Machine-learning estimates, not calculations

Calculations on VNi3(001) with a TmIn3(110) overlayer with ML-estimated r²SCAN+rVV10 yield a W_sep of 3.05 J/m2.

With ML-estimated r²SCAN+rVV10, we obtain for LaOF(100) with a Cu(100) overlayer (remark: this method failed a lab check: work of separation) a W_sep of 0.75 J/m2.